These calculated values have been blurred a little, so none is exact

ordered Hf₀.₅Zr₀.₅O₂ (Pc), (Y_Hf + V_O) complex, modeled as an ordered alloy by approximate HSE06 => binding energy (positive if they attract) (Y_Hf(-1) + v_O(+1) → Y_Hf–v_O(0)) 0.42 eV